Estimated by a model fitted to DFT

compound, method, remark, work of separation W_sep [J/m²]
Au (111)/SiO₂ (001) (I4̄2d) interface, ML-predicted r²SCAN+rVV10, this method failed a lab check: work of separation, 0.97
Tm (0001)/Al (111) interface, ML-predicted r²SCAN+rVV10, -, 2.72
Zr₂Si (001)/Ti₃AlC (100) interface, ML-predicted r²SCAN+rVV10, -, 4.13
Ti₅Al₂C₃ (0001)/YH₂ (110) interface, ML-predicted r²SCAN+rVV10, -, 1.85
Cu (110)/TiIr₃ (110) interface, ML-predicted r²SCAN+rVV10, -, 3.96
RuAs₂ (101)/CsHgF₃ (100) interface, ML-predicted r²SCAN+rVV10, -, 1.53
CuInSe₂ (110)/ZnSnP₂ (110) interface, ML-predicted r²SCAN+rVV10, -, 1.5
Au (100)/LaCuOSe (102) interface, ML-predicted r²SCAN+rVV10, this method failed a lab check: work of separation, 1.13
FeAl₆ (111)/Fe (110) interface, ML-predicted r²SCAN+rVV10, -, 3.98
Ti₂InN (101̄0)/Mo₂C (101) interface, ML-predicted r²SCAN+rVV10, -, 3.02
Ta (110)/MgAg (110) interface, ML-predicted r²SCAN+rVV10, -, 3.29
ZrPtGe (100)/KZnF₃ (110) interface, ML-predicted r²SCAN+rVV10, this method failed a lab check: work of separation, 2.13